Approximate values from a learned model for materials that may not exist (not simulated directly):

triclinic Li₃Mn₂O₅ (space group #2), Mn–Li antisite pair, charge: 0 / ML-DFT-r2SCAN / swap energy ΔE_swap for two nearby atoms: 1.35 eV
monoclinic C₁₂H₈MnN₄Br₂ (space group #15) / ML-r²SCAN+rVV10 / G: 6.4 GPa
amorphous As17Te12Se44Ga27 / ML-DFT-HSE06 (remark: a learned potential made the glass) / predicted E_g excluding tail states: 2.01 eV
orthorhombic ZnCl·H₂O (space group #63), H vacancy defect / ML-r²SCAN with HSE06 band edges (remark: further charges may be stable) / transition level ε(0/+1) measured from the VBM: 1.16 eV
Pnma Ba2Si(100) on P-31m CaSb2O6(10-12), fit 2 / ML-r²SCAN+rVV10 with HSE06 band edges / valence band offset (Ba₂Si relative to CaSb₂O₆): 4.60 eV
tetragonal CrP₃O₉ (space group #99) / ML-r²SCAN+U and HSE06 / static dielectric constant: 4.89
monoclinic Ba₅Mg₃Sb₄O₁₄ (space group #8), (101̄) face / ML-DFT-r2SCAN / valence band maximum below the vacuum level: 4.24 eV
hexagonal NaCoCuBH₄ (space group #186), (112̄0) face, from the bulk band edges / ML-DFT-HSE06 / valence band maximum below the vacuum level: 4.39 eV